According to ML-r²SCAN+rVV10 shifted to the HSE06 gap, Ge4As2Se5 (Cm) has an estimated onset above band gap of 0.390 eV.